Surrogate-model predictions

Within surrogate r2SCAN+rVV10, cubic CoSi(111) on a trigonal Ta2N(0001) substrate is found to have a work of separation of 5.34 J/m².
monoclinic Co2Al9(101) on a trigonal Ta2C(0001) substrate was studied in surrogate r2SCAN+rVV10, where its work of separation equals 4.5 J/m².
Within surrogate r2SCAN+rVV10, hexagonal Pm(0001) on a monoclinic Pt3Si(10-1) substrate is found to have a work of separation of 3.76 J/m².
Cmcm Y3Ge4(001) on Pmc21 InGaN2(010) [wurtzite (10-10)] was studied in surrogate r2SCAN+rVV10 (remark: this method failed a lab check: work of separation), where its work of separation equals 2.76 J/m².